ML estimates (not simulated directly).

Task: estimate the ML-r2SCAN+rVV10 with HSE06 band edges result for an In_P center in In2P4Sr3 (C2/c, No. 15) (remark: further charges may be stable).
Answer: trap level E_t − E_v (0/1+) 0.4 eV

Task: estimate the ML-r2SCAN+rVV10 result for amorphous B74Y20Si6 oxide (remark: a learned potential made the glass).
Answer: Young's modulus of elasticity 62 GPa

Q: What does an ML model of a dielectric-dependent hybrid+SOC give for the junction between PbSnO3 and YSc0.5Lu0.5O3 grown on Ba0.5Pb0.5Hf0.25Sn0.75O3(001) (remark: this method failed a lab check)?
A: The band offset CBM(YSc0.5Lu0.5O3) − CBM(PbSnO3) is 3.2 eV.

Q: What does ML-DFT-r2SCAN give for Sc4Fe3Mn5 (Amm2)?
A: The bare plasma frequency ω_pl is 1.8 eV.

Task: estimate the ML-r2SCAN+rVV10 result for bilayer Bi2O3 (remark: this method failed a lab check).
Answer: interfacial work of separation 0.41 J/m²

Q: What does ML-r2SCAN+rVV10 with HSE06 band edges give for the tetragonal Cu2ZnGeSe4(001)/tetragonal KAlF4(001) heterointerface?
A: The band offset VBM(Cu2ZnGeSe4) − VBM(KAlF4) is 3.9 eV.

Task: estimate the ML-DFT-r2SCAN result for Zn5Cu10Pd6Rh3 (Pmmn).
Answer: bare plasma frequency ω_pl 4.1 eV

Task: estimate the ML model of a learned potential result for glassy Al2O3/Ta2O5/SiO2-doped MgO (12.8 mol% Al2O3, 3.5 mol% Ta2O5 and 2.3 mol% SiO2).
Answer: density 3.5 g/cm^3

Task: estimate the ML-r2SCAN+U result for CrNi2O13YZr4 (R-3c, No. 167).
Answer: average linear thermal expansion coefficient at room temperature 9 10⁻⁶/K

Q: What does ML-DFT-r2SCAN give for BaCaSn2 (Amm2)?
A: The bare plasma frequency ω_pl is 2.1 eV.

Task: estimate the ML-r2SCAN with HSE06 band edges result for Tb substituting for Ag in AgCuAl2S4 (I-42m, tetragonal) (remark: further charges may be stable; 4f levels left out).
Answer: trap level E_t − E_v (0/1+) 1.9 eV

Task: estimate the ML-r2SCAN with HSE06 band edges result for Rh2Ge on Ge(001) (remark: this method failed a lab check).
Answer: n-type SBH 0.7 eV